Rough figures, taken from calculations and perturbed at random

| compound | symmetry | case | theory | remark | result |
|---|---|---|---|---|---|
| polar orthorhombic HfO2 | Pca2_1 | C–Ta defect pair (C_{O}–Ta_{Hf}) | approximate HSE | C_O–Ta_Hf(+7) may not be converged; the host may rearrange around C_O–Ta_Hf(+5) | charge-state transition level (5+/7+) referenced to the VBM 2.17 eV |
| 4H-SiC | P63mc | As on Si's site next to interstitial N | approximate HSE | - | charge-state transition level (+/2+) under the CBM 2.65 eV |
| rutile (TiO2) | - | F–Nb defect pair (F_{O}–Nb_{Ti}) | approximate HSE | sensitive to the host's soft mode | binding energy of the complex for F_{O}^{+} + Nb_{Ti}^{+} -> (F_{O}-Nb_{Ti})^{2+} (energy cost of separating the pair) -0.05 eV |
| zinc-blende BN | - | C–S defect pair (C_{B}–S_{N}) | approximate HSE | C_B–S_N can rearrange into a lower defect | binding energy of the complex for C_{B}^{+} + S_{N}^{+} -> (C_{B}-S_{N})^{2+} (energy cost of separating the pair) -0.4 eV |
| beta-Ga2O3 | C2/m | S on O's site next to Si on Ga's site | approximate HSE | - | binding energy of the complex for S_{O}^{2+} + Si_{Ga}^{+} -> (S_{O}-Si_{Ga})^{3+} (energy cost of separating the pair) -1.2 eV |
| tetragonal HfSiO4 | I4_1/amd | Al–B defect pair (Al_{Si}–B_{Si}) | approximate HSE | Al_Si–B_Si can rearrange into a lower defect | charge-state transition level (2−/−) under the CBM 5.31 eV |
| cubic In2O3 | - | C–Mo defect pair (C_{O}–Mo_{In}) | approximate HSE | the host may rearrange around C_O–Mo_In(+8); C_O–Mo_In(+8) may not be converged; C_O–Mo_In(+6) has rearranged away from the named sites; C_O–Mo_In(+6) may not be converged; the host may rearrange around C_O–Mo_In(+6); a level of C_O–Mo_In may be missing | charge-state transition level (6+/8+) referenced to the VBM 0.74 eV |
| monoclinic ordered Hf0.5Zr0.5O2 | Pc | Al–F defect pair (Al_{Hf}–F_{O}), ordered alloy | approximate HSE | - | binding energy of the complex for E_F = E_v + E_g/2 (energy cost of separating the pair) 0.39 eV |
| AlAs | - | Hf hopping between interstitial positions, q = +1, unpaired electrons: 3 | approximate r²SCAN | If the spin changes on the way, to 1 unpaired electrons, the barrier in r2SCAN could be as low as 1.39 eV | ΔE_m for 3D migration 1.79 eV |
| zinc-blende SiGe | F-43m | B on Ge's site next to a vacancy of Si, an ordered alloy | approximate HSE | - | binding energy of the complex for B_{Ge}^{-} + V_{Si}^{+} -> (B_{Ge}-V_{Si})^{0} (energy cost of separating the pair) 0.08 eV |
| α-quartz GeO2 | P3121 | F on O's site next to N on O's site | approximate HSE | F_O–N_O(+1) has rearranged away from the named sites | binding energy of the complex for F_{O}^{+} + N_{O}^{0} -> (F_{O}-N_{O})^{+} (energy cost of separating the pair) 0.54 eV |
| rhombohedral YOF | R-3m | W hopping between interstitial positions, rhombohedral, q = +2 | approximate r²SCAN | In r2SCAN the search met a form with two or more host atoms on other elements' sites, 3.1 eV under the path's top | energy barrier for migration within the (0 0 1) plane 3.84 eV |